Machine-learning estimates (not first-principles results).

C12H13Au3Br4O (P-1, No. 2)
functional: ML-r2SCAN+rVV10
distance to the next valence band: 0.019 eV

SrFe3P2S2 (P-4m2)
functional: ML-r²SCAN
largest clamped film e31f: 0.303 C/m²

Al4Cu3V2O14 (P-1)
functional: ML-r²SCAN
Young's modulus: 159 GPa

Hf4BiAsP2 (P-6m2, No. 187)
functional: ML-r²SCAN
daylight through a 10 nm film: 27.5 %